For Sr5TaNb3C2O19, the room-temperature ML-estimated static dielectric constant ε_s is 17.2.
<!-- Cr<sub>2</sub>O<sub>15</sub>Ru<sub>2</sub>Sr<sub>5</sub> ML-estimated static dielectric constant ε(0): 12 -->